Surrogate-model predictions

Formula	Theory	Remark	Ideal work of separation [J/m2]
YH₂(111) [Fm3̄m] on top of NaI(100) [Fm3̄m]	estimated r2SCAN+rVV10	this method failed a lab check: work of separation	0.3